ML-r2SCAN predicts that Ge3B2Te4O6 (#11) has a V/N of 20.9 Å³/atom. ML-r2SCAN+rVV10 gives AgZn2GaTe4 (Cm) a ρλ product along the least favorable axis of 807 ×10⁻¹⁶ Ω m². ML-r2SCAN gives AgPbPS3 (#14) an elastic modulus of 33.5 GPa. ML-r2SCAN predicts that BaNi4Sb3 (#123) has a volume-specific absorption cross-section σ_abs/V of a small sphere in H₂O (400–700 nm) of 26.7 μm²/μm³. ML-r2SCAN gives TaNi4Rh (#216) an imaginary part of the interband dielectric function at 0.5 eV of 114. ML-r2SCAN predicts that TaTi5Fe4Ge5Ir (#12) has a plasma frequency along the direction where it is highest of 1.87 eV. ML-r2SCAN+rVV10 predicts that Ba3CdO4 (#129) has a V/N of 19.2 Å³/atom. ML-r2SCAN+rVV10 gives tetragonal Na2HgO2(001) grown on CaFe2O4-type SrIn2O4(100) a minimum distance across the interface d_min of 2.18 Å.